Output of a DFT surrogate for real and hypothetical materials:

ML-r²SCAN and r²SCAN+rVV10 run on defect chalcopyrite ZnIn2Te4 finished: electronic contribution to the dielectric constant = 9
ML-DFT-HSE06 run on triclinic strontium iridium oxide Sr7Ir4O19 [P-1, triclinic] finished: electronic contribution to the dielectric constant = 5.6
ML-DFT-r2SCAN run on tetragonal Be7 N6 Si1 [P42/nnm, tetragonal] finished: optical dielectric constant calculated with r2SCAN = 4.4
ML-r²SCAN+rVV10 and HSE06 run on orthorhombic rubidium hafnium titanium telluride Rb2HfTiTe4 [Fddd, orthorhombic] finished: electronic contribution to the dielectric constant = 6.5
ML-DFT-r2SCAN run on tetragonal Ag1 Be1 Hg1 In1 Te4 [I-4, tetragonal] finished: electronic contribution to the dielectric constant = 10
ML-DFT-r2SCAN run on Mg2NiSn2MoO10 [P-1] finished: electronic contribution to the dielectric constant = 4.7
ML-HSE06, on the structure from r²SCAN run on monoclinic zirconium tin oxide Zr6Sn7O26 [P21, monoclinic] finished: ε_∞ (HSE06) = 4.1
ML-DFT-HSE06 run on monoclinic B2 Co1 Cu3 O23 Ta7 [C2, monoclinic] finished: electronic contribution to the dielectric constant = 4.7